Estimates, from a fitted model

Columns: ML-estimated band gap [eV]; ML-estimated Debye temperature [K]
K4MgSn3Se9: 2.1 170
KLiO0.04Se0.96: 3.3 270
monoclinic Mg0.8Pb0.2WO4 (P2/c): 3.7 390
K2CuTe6In3: 1.2 150
monoclinic NiC3NTeSI5 (P2_1/c): 1.6 130
InSbSe3: 1.2 170
TlAs4BrO6 (P6/mmm): 3.3 220
Ba0.75Cd0.25Cu2Se2: 1.7 210
K3ScN2: 1.6 310
CsY(SO3)2: 5.8 270
Rb3Bi2Cl9: 3.0 160
SrMg0.9Zn0.1SnSe4: 2.0 210
KEr2SbS7: 2.1 230
Na2.7Li0.3BSb2: 1.4 200
Ge0.05Te0.92Pb0.95S0.08: 0.33 170
Cu1.9Li0.1GeSe3 (Imm2): 1.0 250
HDyO2: 5.4 400
Cs2Rb6Dy3Mg2Cl21: 6.8 190
Li0.98Na0.02SbS2: 1.4 250
Ho8TiS6O8: 1.9 340
TlV5Se6.4S1.6: 0.24 260
TlNi2S3: 0.73 210
Li2SiPbS4: 2.6 270
Bi2Te0.2Se2.8: 0.38 180